Na2CoSi4O10 (space group P-1) / ML-r²SCAN+U / predicted band-gap energy: 3.72 eV
VS2–single-layer MoSe2 interface / ML-r²SCAN+rVV10 / ideal work of separation (unrelaxed): 0.35 J/m2
YZr3N4(100) (space group Pm-3m) / ML-r2SCAN / surface energy γ: 1.39 J/m2
Na2NpTiS4 (space group P2/m), H_i defect, at the allowed chemical potentials that minimize its formation energy / ML-r²SCAN with HSE06 band edges (remark: further charges may be stable) / energy of defect formation with the Fermi level at the gap centre: 1.25 eV
AuSi on a-ZrO2 / ML-r2SCAN (remark: a learned potential made the glass) / work of separation W_sep without relaxation: 1.69 J/m2
non-crystalline SiAlBaOxNy (Si:Al:Ba = 40:34:26, O:N = 61:39) / ML-r²SCAN with HSE06's shift (remark: a learned potential made the glass; this method failed a lab check) / predicted Tauc gap: 4.37 eV
Re (space group P63/mmc), dilute Mg solute / ML-r2SCAN / enthalpy of solution from the pure element: 1.41 eV
Na2ScInSe4 (space group P2/m), Mg_Na defect / ML-HSE06 (remark: further charges may be stable) / (+/0) CTL above the VBM: 1.56 eV